Properties predicted by machine learning for possibly hypothetical materials.

ML-r²SCAN run on Ti₃₆PTe₃₅ (space group P6̄m2) finished: enthalpy of formation = -0.76 eV atom⁻¹